# Values estimated by a neural network for possibly hypothetical materials

TaV2Ru3 (Pmma) by ML-r2SCAN meta-GGA -> bulk modulus 261 GPa